All results below come from a machine-learned surrogate that estimates what the named method would give; none is a calculation or measurement. Some random noise has been added.

The predicted interfacial segregation energy (energy at the preferred interface site, taking the semiconductor interior as zero) for the Nb3Ge (A15)/Si(001) heterointerface hosting a single In atom replacing Si (remark: an idealized interface), using surrogate r2SCAN, is -0.8 eV.
For reference, the surrogate r2SCAN bulk-to-interface segregation energy for the Ru/Si(111) interface with an extra Ag atom between lattice sites (remark: an idealized interface) is -2.05 eV.
What does surrogate r2SCAN give for the interface segregation energy (lowest-energy interface site minus semiconductor bulk site) of Zn at a site normally held by Si in the interfacial region of alpha-FeSi2/SiGe(001) (remark: an idealized interface)? about -1.6 eV.
For reference, the surrogate r2SCAN best-site segregation energy (interface minus semiconductor interior) for an interface between PtGe2 and Si(001) containing a single N atom replacing Si (remark: an idealized interface) is -2.0 eV.
The surrogate r2SCAN value of the dopant segregation energy for the TiNi2Ga/SiGe(001) heterointerface hosting the Au interstitial (remark: an idealized interface) is -1.71 eV.
For the segregation energy (dopant energy at the best interface site minus that inside the semiconductor) of an extra Ag atom between lattice sites at an interface site in the HfOs/Si(110) stack (remark: an idealized interface), surrogate r2SCAN yields -2.3 eV.
In the surrogate r2SCAN description of Ga on a host lattice site at the interface between CoSi2 and Ge(111) (remark: an idealized interface), the best-site segregation energy is -0.1 eV.
Within surrogate r2SCAN, the dopant segregation energy (best interface site relative to the semiconductor interior, negative if the interface is preferred) for the Co_i defect at the buried interface of Pt-covered Ge(111) (remark: an idealized interface) comes to -2.1 eV.
Q: What is the surrogate r2SCAN interfacial segregation energy for an extra Co atom between lattice sites at the SiGe(110) face beneath a layer of Ti (remark: an idealized interface)? A: -2.5 eV.
Surrogate r2SCAN puts the best-site segregation energy for Mn at an interstitial site at an interface site in the Pd3Sn/SiGe(001) stack (remark: an idealized interface) at -1.94 eV.
